# Output of a DFT surrogate for possibly hypothetical materials

- MgIr2 on c-BN(001): ML-DFT (r2SCAN) interface energy 3.90 J/m²
- TiAl3 on InP(001): ML-DFT (r2SCAN) interface energy 0.73 J/m²